ML-r²SCAN predicts that W2IrPt (Pmm2) has a plasma frequency ωp of 5.70 eV.
ML-r²SCAN predicts that Co3Hf2Ge5 (C2) has a plasma frequency ωp of 2.24 eV.